Surrogate-model predictions

At the ML-r2SCAN+rVV10 level, the C2/m Ni₃Sn₄(100)/Fd-3m SrPd₂(100) interface shows a work of separation (WoS) of 2.25 J/m².

According to ML-r2SCAN+rVV10, the Fm-3m TiN(100)/C2/m NbAs₂(20-1) interface has a work of separation (WoS) of 1.31 J/m².

According to ML-r2SCAN+rVV10, the I4/mmm BaO₂(001)/P4/nmm CaHBr(001) interface has a work of separation (WoS) of 0.37 J/m².

At the ML-r2SCAN+rVV10 level, the P4/mmm FePd(101)/P-3c1 Mg₄Ta₂O₉(0001) interface (remark: this method failed a lab check: work of separation) shows a work of separation (WoS) of 0.96 J/m².

According to ML-r2SCAN+rVV10, Sr(001) on C-ended Ti3AlC(111) (antiperovskite structure) (remark: this method has passed no lab check, and failed one on pairs that react) has an interfacial cleavage energy of 2.19 J/m².

At the ML-r2SCAN+rVV10 level, Fm-3m VN(100) on Cc Cu2SiS3(010) (remark: this method failed a lab check: work of separation) shows a work of separation (WoS) of 0.8 J/m².

At the ML-r2SCAN+rVV10 level, Fm-3m VN(100) on P-4m2 AlInAs2(112) [zincblende (110)] (remark: this method failed a lab check: work of separation) shows a work of separation (WoS) of 0.9 J/m².

At the ML-r2SCAN+rVV10 level, the Pm-3m CuAu₃(100)/I4/mcm CuAl₂(110) interface shows a work of separation (WoS) of 3.05 J/m².

According to ML-r2SCAN+rVV10, the Immm Na₂PtO₂(011)/R-3m KDyS₂(0001) interface has a work of separation (WoS) of 0.73 J/m².

According to ML-r2SCAN+rVV10, the Fm-3m DyH₂(110)/Fm-3m AgBr(110) interface (remark: this method failed a lab check: work of separation) has a work of separation (WoS) of 1.4 J/m².

At the ML-r2SCAN+rVV10 level, the Pm-3n V₃Sn(100)/Ama2 Sr₂GeSe₄(010) interface (remark: this method failed a lab check: work of separation) shows a work of separation (WoS) of 1.6 J/m².

At the ML-r2SCAN+rVV10 level, the Fm-3m NbN(100)/Pm-3m ScAl₃(100) interface shows a work of separation (WoS) of 1.84 J/m².

According to ML-r2SCAN+rVV10, the Im-3m Li(110)/R-3 CaSnO₃(0001) interface (remark: this method failed a lab check: work of separation) has a work of separation (WoS) of 1.16 J/m².

According to ML-r2SCAN+rVV10, the P6₃/mmc Ti₃AlC₂(0001)/R-3m Ti₈C₅(0001) interface has a work of separation (WoS) of 5.41 J/m².

At the ML-r2SCAN+rVV10 level, Os(0001) on La-ended La2SiO5(010) (X1 oxyorthosilicate structure) (remark: this method failed a lab check: a work of adhesion's change between two substrates) shows an interfacial cleavage energy of 1.1 J/m².

At the ML-r2SCAN+rVV10 level, the Fm-3m K₂PtCl₆(100)/P4₂/nmc HfO₂(001) interface shows a work of separation (WoS) of 0.28 J/m².